Machine-learning estimates, not calculations

| crystal | theory | remark | work of separation [J/m²] |
|---|---|---|---|
| Pm-3m HoHg(110) on I4/mcm Nb5Si3(101) | estimated r²SCAN+rVV10 | - | 2.9 |
| δ-UO$_{3}$(100) on top of orthorhombic SrHfO$_{3}$(010) | estimated r²SCAN+rVV10 | - | 1.5 |
| Pm-3n Nb3Au(111) on P-3m1 Ge2Sb2Te5(0001) | estimated r²SCAN+rVV10 | this method failed a lab check: work of separation | 2.6 |
| tetragonal CoPt(101) on top of cubic CdTe(110) | estimated r²SCAN+rVV10 | this method failed a lab check: work of separation | 1.3 |
| P-3m1 CaI2(0001) on R-3m SnSb2Te4(0001) | estimated r²SCAN+rVV10 | - | 0.2 |
| orthorhombic Mg$_{2}$SiO$_{4}$(100) on top of hexagonal BeO(11$\bar{2}$0) | estimated r²SCAN+rVV10 | - | 0.9 |
| I4/mmm Pt2Si(112) on Fm-3m LiH(100) | estimated r²SCAN+rVV10 | this method failed a lab check: work of separation | 1.2 |
| Pm-3n W(100) on Pnna GeAsSe(001) | estimated r²SCAN+rVV10 | this method failed a lab check: work of separation | 2.6 |
| Co-ended FeSi-structured CoSi(111)–Zn(0001) interface | estimated r²SCAN+rVV10 | this method has passed no lab check, and failed one on pairs that react | 2 |
| Al(111) on Sb2O3(100) (valentinite structure) | estimated r²SCAN+rVV10 | this method failed a lab check: a work of adhesion's change between two substrates | 0.3 |
| rock-salt ThP(100) on top of fcc Pd(100) | estimated r²SCAN+rVV10 | - | 3.7 |
| P63/mmc Ta3AlC2(0001) on R-3m KLaTe2(11-20) | estimated r²SCAN+rVV10 | this method failed a lab check: work of separation | 1.4 |